Surrogate-model predictions

Fm-3m Pd(110) on C2/m ZnV2O6(001) by ML-estimated r2SCAN+rVV10 (remark: this method failed a lab check: work of separation) -> ideal work of separation (W_sep) 1.14 J/m²
P63/mmc Tl(10-10) on Pm-3m HoTl(110) by ML-estimated r2SCAN+rVV10 -> ideal work of separation (W_sep) 1.27 J/m²
hexagonal TiSe(10-10) with an orthorhombic Fe3C(010) overlayer by ML-estimated r2SCAN+rVV10 -> ideal work of separation (W_sep) 2.44 J/m²
Im-3m Na(110) on P63/mmc Tb(10-10) by ML-estimated r2SCAN+rVV10 -> ideal work of separation (W_sep) 0.84 J/m²
matlockite-type PbBrF(001) with a monoclinic XeF3(11-1) overlayer by ML-estimated r2SCAN+rVV10 -> ideal work of separation (W_sep) 0.29 J/m²
R3m NiS(11-20) on I41/amd Sn(100) by ML-estimated r2SCAN+rVV10 -> ideal work of separation (W_sep) 1.15 J/m²
face-centered cubic Pb(100) with a tetragonal TaRu(101) overlayer by ML-estimated r2SCAN+rVV10 -> ideal work of separation (W_sep) 2.21 J/m²
cubic NbO(100) with a cubic LuPd(111) overlayer by ML-estimated r2SCAN+rVV10 -> ideal work of separation (W_sep) 3 J/m²
hexagonal WS2(0001) with an orthorhombic TiGe2(010) overlayer by ML-estimated r2SCAN+rVV10 (remark: this method failed a lab check: work of separation) -> ideal work of separation (W_sep) 0.33 J/m²
Nb(110)/Sr-terminated SrSnO3(010) interface by ML-estimated r2SCAN+rVV10 (remark: this method failed a lab check: a work of adhesion's change between two substrates) -> separation work 1.39 J/m²
tetragonal Ni3P(110) with a face-centered cubic Th(110) overlayer by ML-estimated r2SCAN+rVV10 -> ideal work of separation (W_sep) 3.08 J/m²
orthorhombic LaYO3(100) with a rhombohedral LiPb(11-20) overlayer by ML-estimated r2SCAN+rVV10 (remark: this method failed a lab check: work of separation) -> ideal work of separation (W_sep) 1.01 J/m²